Machine-learning estimates, not calculations

4H-CSi, fluorine dopant on a carbon site next to a tellurium dopant on a carbon site / ML-DFT-HSE06 / binding energy for neutral pair from neutral constituents (> 0 is attractive) 1.87 eV
monoclinic HfO2 (space group P2_1/c, monoclinic), indium dopant on a hafnium site next to a lanthanum dopant on a hafnium site / estimated DFT-HSE06 / binding energy for In(Hf)′ + La(Hf)′ ⇌ (In(Hf)–La(Hf))′′ (> 0 is attractive) -0.06 eV
zircon-type HfO4Si, scandium dopant on a silicon site next to a manganese interstitial defect / ML-estimated DFT-HSE06 / binding energy for Sc(Si)′ + Mn(i)•••• ⇌ (Sc(Si)–Mn(i))••• (> 0 is attractive) 2.28 eV
InGaZnO4 (space group P2/m), Hf on Ga's site next to Hf on In's site, an ordered alloy / ML-predicted DFT-HSE06 / binding energy for Fermi level in the middle of the gap (> 0 is attractive) -0.03 eV
AlN, chlorine dopant on a nitrogen site next to a titanium dopant on an aluminum site / estimated DFT-HSE06 / binding energy for Cl(N)• + Ti(Al)× ⇌ (Cl(N)–Ti(Al))• (> 0 is attractive) 1.76 eV
rhombohedral AlLaO3 (space group R-3c, rhombohedral), arsenic dopant on a lanthanum site next to an yttrium dopant on an aluminum site / ML-estimated DFT-HSE06 / binding energy for As(La)′′′′ + Y(Al)× ⇌ (As(La)–Y(Al))′′′′ (> 0 is attractive) 0.6 eV
beta-N4Si3, carbon dopant on a silicon site next to a beryllium interstitial defect / ML-predicted DFT-HSE06 / binding energy for C(Si)× + Be(i)× ⇌ (C(Si)–Be(i))× (> 0 is attractive) 3.46 eV
GaN, gallium vacancy next to a manganese interstitial defect / ML-estimated DFT-HSE06 / binding energy for V(Ga)′′′ + Mn(i)• ⇌ (V(Ga)–Mn(i))′′ (> 0 is attractive) 4.18 eV